Surrogate-model predictions

| formula | functional | remark | work of separation [J/m²] |
|---|---|---|---|
| film of tetragonal Sn(110) on cubic AlAs(110) | ML-predicted r²SCAN+rVV10 | this method failed a lab check: work of separation | 0.81 |
| Pnma Ni2Si(001) on Fd-3m Ti2C(110) | ML-predicted r²SCAN+rVV10 | - | 4.8 |
| film of hexagonal YCu5(10-10) on cubic Cs2TeBr6(100) | ML-predicted r²SCAN+rVV10 | this method failed a lab check: work of separation | 0.42 |
| film of orthorhombic V3B4(001) on rhombohedral KTbS2(0001) | ML-predicted r²SCAN+rVV10 | this method failed a lab check: work of separation | 0.42 |
| film of tetragonal Rb2CaH4(001) on rhombohedral BaSnF6(10-10) | ML-predicted r²SCAN+rVV10 | - | 0.26 |
| film of hexagonal Pd2Si(10-10) on orthorhombic Nb2C(201) | ML-predicted r²SCAN+rVV10 | - | 3.56 |
| interface between Sr(001) and TaN-terminated ε-TaN-type TaN(11−21) | ML-predicted r²SCAN+rVV10 | this method has passed no lab check, and failed one on pairs that react | 1.87 |
| film of cubic Ir(111) on tetragonal Si3Ge(112) [diamond structure (110)] | ML-predicted r²SCAN+rVV10 | this method failed a lab check: work of separation | 4.27 |
| film of rhombohedral Ga2O3(0001) on trigonal MgBe2N2(0001) | ML-predicted r²SCAN+rVV10 | - | 2.6 |
| P63/mmc Ti2AlC(0001) on Pm-3m YZn(100) | ML-predicted r²SCAN+rVV10 | - | 3.52 |
| film of pyrite-type RuTe2(110) on tetragonal CdZnTe2(100) [zincblende (110)] | ML-predicted r²SCAN+rVV10 | - | 0.8 |
| Fm-3m Rh2P(111) on I41md NbP(101) | ML-predicted r²SCAN+rVV10 | - | 2.9 |
| film of tetragonal Sn(110) on hexagonal LaZn5(11-21) | ML-predicted r²SCAN+rVV10 | - | 1.73 |
| film of C15 NdMg2(100) on rutile RuO2(110) | ML-predicted r²SCAN+rVV10 | - | 4.8 |
| interface between Al(001) and RuB2(110) | ML-predicted r²SCAN+rVV10 | this method has passed no lab check, and failed one on pairs that react | 2.94 |
| film of orthorhombic Mo2C(010) on Td-WTe2(001) | ML-predicted r²SCAN+rVV10 | - | 1.42 |
| film of TiSi2(021) (Cmcm) on orthorhombic Pd7Se4(010) | ML-predicted r²SCAN+rVV10 | - | 2.86 |
| film of hexagonal Ti(0001) on TiSi2(021) (Cmcm) | ML-predicted r²SCAN+rVV10 | - | 4.18 |
| film of antifluorite Mg2Si(110) on zinc-blende ZnTe(110) | ML-predicted r²SCAN+rVV10 | - | 1.37 |
| Rh(111) on ZrSi(210) (FeB structure) | ML-predicted r²SCAN+rVV10 | this method has passed no lab check, and failed one on pairs that react | 4.38 |
| film of TaN(11-20) (P-6m2) on L12 NbRh3(100) | ML-predicted r²SCAN+rVV10 | - | 4.31 |
| Pm-3m ScAl3(110) on P42/mnm V8N(110) | ML-predicted r²SCAN+rVV10 | - | 4.1 |
| film of fcc Rh(100) on D0a TaNi3(010) | ML-predicted r²SCAN+rVV10 | - | 5.21 |
| film of hexagonal NbB2(0001) on cubic TiN(100) | ML-predicted r²SCAN+rVV10 | - | 3.07 |
| Rh(001) on W-ended W2B(001) (CuAl2 structure) | ML-predicted r²SCAN+rVV10 | this method has passed no lab check, and failed one on pairs that react | 6.66 |
| R-3m PtCoO2(11-20) on P-3m1 NiTe2(0001) | ML-predicted r²SCAN+rVV10 | - | 1.32 |
| film of hexagonal WN(10-10) on SiC(110) (F-43m) | ML-predicted r²SCAN+rVV10 | this method failed a lab check: work of separation | 1.9 |
| film of orthorhombic PdSi(111) on tetragonal CdSiAs2(110) | ML-predicted r²SCAN+rVV10 | this method failed a lab check: work of separation | 1.49 |
| film of hexagonal ZrNi3(10-10) on hexagonal GaN(10-10) | ML-predicted r²SCAN+rVV10 | this method failed a lab check: work of separation | 3.15 |
| film of tetragonal YSi2(001) on PbFCl-type BaHCl(001) | ML-predicted r²SCAN+rVV10 | this method failed a lab check: work of separation | 0.36 |
| film of orthorhombic Cu2SnTe3(101) on cubic PbSe(111) | ML-predicted r²SCAN+rVV10 | this method failed a lab check: work of separation | 0.43 |
| Sr(001) on Ti-ended Ti2GaC(0001) (211 MAX structure) | ML-predicted r²SCAN+rVV10 | this method has passed no lab check, and failed one on pairs that react | 1.67 |